Machine-learning estimates, not calculations

rutile TiO$_{2}$ in P4$_{2}$/mnm, oxygen-site tellurium paired with a potassium interstitial by ML-predicted HSE06 (remark: shallow levels aren't counted) → trap level E$_{t}$ − E$_{v}$ (+7/+5) 0.74 eV
BAs in F-43m, Cu migration by the vacancy mechanism, zinc-blende, on B's site, paired with a vacancy of B, charge +1 by surrogate HSE06 → migration barrier 3.19 eV
α-Al2O3 in R-3c, As on Al's site next to interstitial Al by estimated HSE06 (remark: shallow levels aren't counted) → trap level E$_{t}$ − E$_{v}$ (−1/−2) 7.66 eV
diamond-cubic Ge in Fd-3m, O on Ge's site next to interstitial H by estimated HSE06 → binding energy of the complex (neutral defects, positive means attraction) 2.19 eV
ZnGaInO$_{4}$ in P2/m, zinc-site aluminum paired with a chromium interstitial, ordered alloy phase by ML-estimated HSE06 → binding energy of the complex (Fermi energy at the conduction band edge, positive means attraction) 0.12 eV
zinc-blende GaP, gallium-site manganese paired with phosphorus-site tellurium by estimated HSE06 → binding energy of the complex ($\mathrm{Mn_{Ga}}$[−2] + $\mathrm{Te_{P}}$[+1] → ($\mathrm{Mn_{Ga}}$–$\mathrm{Te_{P}}$)[−1], positive means attraction) 1.17 eV
C in Fd-3m, substitutional aluminum paired with substitutional vanadium by ML-estimated HSE06 → binding energy of the complex (Fermi energy at mid-gap, positive means attraction) 0.88 eV
wurtzite GaN in P6$_{3}$mc, gallium-site manganese paired with a chlorine interstitial by ML-HSE06 → binding energy of the complex (Fermi energy at the conduction band edge, positive means attraction) 0.39 eV
wurtzite ZnO, diffusion of interstitial titanium, 2+ charge state by ML-predicted HSE06 → migration barrier 1.22 eV
beta-Ga$_{2}$O$_{3}$ in C2/m, oxygen-site arsenic paired with oxygen-site bromine by surrogate HSE06 (remark: shallow levels aren't counted) → trap level E$_{t}$ − E$_{v}$ (+2/+1) 2.15 eV
InGaAs2 in P-4m2, I migration by the interstitial mechanism, ordered zinc-blende, charge +1 by ML-predicted r2SCAN → migration barrier 0.87 eV
4H-SiC, carbon-site chlorine paired with a manganese interstitial by ML-estimated HSE06 → binding energy of the complex (Fermi energy at mid-gap, positive means attraction) 0.47 eV